Machine-learning estimates, not calculations

Q: What does ML-HSE06 give for Ba on Hf's site next to interstitial Cr in polar orthorhombic HfO2 (remark: shallow levels aren't counted)?
A: The location of ε(-3/-4) above the valence band edge is 5.68 eV.

Q: What does ML-estimated HSE06 give for one N atom in place of a host Si atom in the first coordination shell of interstitial Mn in diamond cubic Si (Fd-3m) (remark: shallow levels aren't counted)?
A: The +1/0 charge-state transition energy above the VBM is 0.54 eV.

Task: estimate the ML-estimated HSE06 result for a single Mn atom replacing Al and S occupying one N site side by side in wurtzite AlN (remark: shallow levels aren't counted).
Answer: ε(+2/+1) above the valence band maximum 0.62 eV

Q: What does ML-predicted HSE06 give for a complex of substitutional lithium on the tungsten sublattice and an extra, interstitial copper atom in bulk 2H-WS2 (remark: shallow levels aren't counted)?
A: The 0/-1 thermodynamic level (from VBM) is 0.27 eV.

Task: estimate the ML-estimated HSE06 result for the first-neighbour pair formed by one Sr atom in place of a host B atom and S on the N sublattice in h-BN (P63/mmc) (remark: shallow levels aren't counted).
Answer: E(0/-1) − E_VBM 4.46 eV

Q: What does ML-HSE06 give for the C_S-Cu_Mo pair in 2H-MoS2 (remark: shallow levels aren't counted)?
A: The transition level above valence band (0/-1) is 0.44 eV.

Q: What does surrogate HSE06 give for the V_Hf-Be_i pair in Hf0.5Zr0.5O2 in hafnia's polar orthorhombic form, with Hf and Zr in alternate (001) planes (remark: shallow levels aren't counted)?
A: The transition level above valence band (+1/0) is 1.28 eV.

Task: estimate the ML-predicted HSE06 result for the 1NN complex of the Mn-on-La substitution with the O_La substitutional defect in hexagonal La2O3 (P-3m1) (remark: shallow levels aren't counted).
Answer: transition level above valence band (-1/-2) 2.8 eV